Estimates for ideal, clean interfaces

{"formula": "rhombohedral Ni3S2(10-11) on top of tetragonal CuInS2(110)", "xc": "surrogate r²SCAN+rVV10", "remark": "this method failed a lab check: work of separation", "work of separation [J/m²]": 0.69}
{"formula": "monoclinic TaSb2(20-1) on top of body-centered tetragonal In(110)", "xc": "surrogate r²SCAN+rVV10", "work of separation [J/m²]": 1.22}
{"formula": "film of CuPd(110) on B-terminated VB2(0001)", "xc": "surrogate r²SCAN+rVV10", "remark": "this method has passed no lab check, and failed one on pairs that react", "work of separation [J/m²]": 3.78}
{"formula": "P-6m2 WC(11-20) on I-4 Ni3P(101)", "xc": "surrogate r²SCAN+rVV10", "work of separation [J/m²]": 4.35}
{"formula": "Cmcm ZrSi(010) on F-43m AlP(110)", "xc": "surrogate r²SCAN+rVV10", "remark": "this method failed a lab check: work of separation", "work of separation [J/m²]": 1.34}
{"formula": "film of Nb(110) on WSi2(101)", "xc": "surrogate r²SCAN+rVV10", "remark": "this method has passed no lab check, and failed one on pairs that react", "work of separation [J/m²]": 4.19}
{"formula": "orthorhombic Te2SO7(010) on top of cubic RbCaF3(100)", "xc": "surrogate r²SCAN+rVV10", "work of separation [J/m²]": 0.15}
{"formula": "Fm-3m Rh(100) on Fd-3m HfW2(100)", "xc": "surrogate r²SCAN+rVV10", "work of separation [J/m²]": 6.13}
{"formula": "tetragonal TaO2(100) on top of tetragonal NbP(101)", "xc": "surrogate r²SCAN+rVV10", "work of separation [J/m²]": 1.45}
{"formula": "fcc Ac(111) on top of 4H SiC(0001)A", "xc": "surrogate r²SCAN+rVV10", "remark": "this method failed a lab check: work of separation", "work of separation [J/m²]": 3.31}
{"formula": "orthorhombic ScSi(111) on top of tetragonal Ni3P(110)", "xc": "surrogate r²SCAN+rVV10", "work of separation [J/m²]": 2.71}
{"formula": "tetragonal FePt(100) on top of tetragonal Tb2O2Te(102)", "xc": "surrogate r²SCAN+rVV10", "remark": "this method failed a lab check: work of separation", "work of separation [J/m²]": 1.96}